# Neural-network predictions for known or invented materials (not calculations)

Q: What does ML-HSE06 + SOC give for a Ga0.875Al0.125P/Ga0.75Al0.25P heterostructure, pseudomorphic on GaAs(001) (remark: this method failed a lab check)?
A: The conduction band lineup (Al0.25Ga0.75P measured from Al0.125Ga0.875P) is -0.03 eV.

Task: estimate the ML-HSE06 + SOC result for a GaP/Ga0.5625Al0.4375As heterostructure, pseudomorphic on GaAs(001) (remark: this method failed a lab check).
Answer: conduction band lineup (Al0.4375Ga0.5625As measured from GaP) 0.35 eV

Task: estimate the ML-HSE06 + SOC result for a MgTe/CdTe0.375S0.625 heterostructure, pseudomorphic on In0.6875Ga0.3125Sb(001) (remark: this method failed a lab check).
Answer: conduction band lineup (CdS0.625Te0.375 measured from MgTe) -1.53 eV

Q: What does ML-HSE06 + SOC give for an In0.125Al0.3125Ga0.5625N/ZnO heterostructure, pseudomorphic on ZnO(0001) (remark: this method failed a lab check)?
A: The conduction band lineup (ZnO measured from In0.125Al0.3125Ga0.5625N) is -0.36 eV.

Task: estimate the ML-HSE06 + SOC result for CdSe/CdTe on CdTe(001) (remark: this method failed a lab check).
Answer: conduction band lineup (CdTe measured from CdSe) 0.65 eV

Q: What does ML-HSE06 + SOC give for InAs/MgS0.25Se0.75 on Al0.75Ga0.25As(001) (remark: this method failed a lab check)?
A: The conduction band lineup (MgS0.25Se0.75 measured from InAs) is 1.09 eV.

Q: What does ML-HSE06 + SOC give for In0.125Ga0.875As0.8125P0.1875/AlAs on GaAs(001) (remark: this method failed a lab check)?
A: The conduction band lineup (AlAs measured from In0.125Ga0.875As0.8125P0.1875) is 0.13 eV.

Task: estimate the ML-HSE06 + SOC result for In0.3125Ga0.6875As0.75Sb0.25/In0.75Al0.25As on InP(001) (remark: this method failed a lab check).
Answer: conduction band lineup (In0.75Al0.25As measured from In0.3125Ga0.6875As0.75Sb0.25) 0.04 eV